Machine-learning estimates, not calculations

Compound & Method & Remark & Interface separation energy [J/m²] \\
\hline
Pm-3m PrCd(110) on top of Pm-3m ZrIr3(111) & surrogate r²SCAN+rVV10 & - & 3.37 \\
Pm-3m SrTl(100) on top of Pnnm indium monosulfide (100) & surrogate r²SCAN+rVV10 & this method failed a lab check: work of separation & 2.2 \\
P6_3/mmc dihafnium sulfide (0001) on top of Pnma palladium monosilicide (101) & surrogate r²SCAN+rVV10 & - & 4 \\
Fm-3m silver(100) on top of F-43m titanium cobalt antimonide (110) & surrogate r²SCAN+rVV10 & this method failed a lab check: work of separation & 2.13 \\
Pm-3m HoHg(110) on Pm-3m AuZn(100) & surrogate r²SCAN+rVV10 & - & 2.49 \\
I4_1/a barium molybdate (001) on top of Pm-3m lanthanum aluminate (110) & surrogate r²SCAN+rVV10 & - & 1.14 \\
P-31m calcium metaantimonate (10-12) on top of Fm-3m potassium bromide (100) & surrogate r²SCAN+rVV10 & - & 0.46 \\
P6_3/mmc chromium aluminum carbide (0001) on top of Fddd titanium disilicide (010) & surrogate r²SCAN+rVV10 & - & 4.75 \\
Pm-3m Ca3SnO(110) on top of Amm2 barium titanate (010) & surrogate r²SCAN+rVV10 & - & 0.95 \\
P-42_1c tetrapalladium sulfide (001) on top of Fd-3m YIr2(110) & surrogate r²SCAN+rVV10 & - & 4.09 \\
I4/mmm CaO2(001) on P3121 GaPO4(10-12) & surrogate r²SCAN+rVV10 & - & 0.58 \\
Fm-3m NbN(100) on Pca21 HfO2(100) & surrogate r²SCAN+rVV10 & this method failed a lab check: work of separation & 2.14 \\
Pm-3m Ni3Ge(110) on top of P6_3/mmc lutetium(0001) & surrogate r²SCAN+rVV10 & - & 4.62 \\
P6_3/mmc Mo2GaC(10-12) on top of P-3m1 dititanium oxide (01-11) & surrogate r²SCAN+rVV10 & - & 3.4 \\
Cc copper germanium sulfide (010) on top of P2_1/m hafnium trisulfide (001) & surrogate r²SCAN+rVV10 & - & 0.29 \\
I41md NbP(001) on Pn-3m SiC2N4(100) & surrogate r²SCAN+rVV10 & this method failed a lab check: work of separation & 2.51 \\